# Machine-learning estimates for possibly hypothetical materials

With ML-HSE06 hybrid DFT, we obtain for CoMnF6 (space group R-3) an ε∞ of 2.94.